Learned estimates of DFT results for possibly hypothetical materials (not first-principles results)

formula	space group	system	method	remark	result
amorphous Al21.3Lu15.1Ba4.5O59.1	-	-	ML-r2SCAN+rVV10	a learned potential made the glass	formation energy per atom -3.43 eV atom⁻¹
LiVO3	C2/c	(20-1) surface	ML-r²SCAN	-	surface formation energy 0.42 J/m2